Estimates for ideal, clean interfaces

Q: What does ML-estimated r²SCAN+rVV10 give for Ga (010) on top of CaF2 (110) (fluorite type) (remark: this method failed a lab check: a work of adhesion's change between two substrates)?
A: The interfacial work of separation is 0.38 J m⁻².